Surrogate-model predictions (not first-principles results)

With ML-r²SCAN+rVV10, we obtain for NiAl(110) on top of Hf-terminated aluminium diboride-type HfB2(0001) (remark: this method failed a lab check) a work of separation of 4.2 J/m².

Calculations on Tl(0001) on Zr-ended SrZrO3(101) (orthorhombic perovskite structure) with ML-r²SCAN+rVV10 (remark: this method failed a lab check) yield a work of separation of 0.6 J/m².

Calculations on In(101) on top of scheelite-type SrMoO4(001) with ML-r²SCAN+rVV10 (remark: this method failed a lab check) yield a work of separation of 0.4 J/m².

With ML-r²SCAN+rVV10, we obtain for Zn(0001) on top of Mg-terminated cubic perovskite-type KMgF3(001) (remark: this method failed a lab check) a work of separation of 0.4 J/m².

Calculations on Os(0001) on top of W5Si3-type W5Si3(101) with ML-r²SCAN+rVV10 (remark: this method failed a lab check) yield a work of separation of 5.0 J/m².

Calculations on Zn(0001) on top of C-terminated antiperovskite-type Ti3AlC(001) with ML-r²SCAN+rVV10 (remark: this method failed a lab check) yield a work of separation of 2.1 J/m².

Calculations on Al(111) on top of rock salt-type TiC(110) with ML-r²SCAN+rVV10 (remark: this method failed a lab check) yield a work of separation of 3.9 J/m².

Calculations on Al3Sc(111) on top of α-MoB-type MoB(110) with ML-r²SCAN+rVV10 (remark: this method failed a lab check) yield a work of separation of 3.1 J/m².

Calculations on Cu3Au(111) on top of N-terminated antiperovskite-type Ti3AlN(001) with ML-r²SCAN+rVV10 (remark: this method failed a lab check) yield a work of separation of 2.7 J/m².

Calculations on Zn(0001) on top of rhombohedral trifluoride-type AlF3(10−10) with ML-r²SCAN+rVV10 (remark: this method failed a lab check) yield a work of separation of 0.2 J/m².

With ML-r²SCAN+rVV10, we obtain for Ir(111) on B-ended TiB2(0001) (aluminium diboride structure) (remark: this method failed a lab check) a work of separation of 4.8 J/m².

Calculations on Hf(0001) on top of V-terminated 211 MAX-type V2AlC(0001) with ML-r²SCAN+rVV10 (remark: this method failed a lab check) yield a work of separation of 4.6 J/m².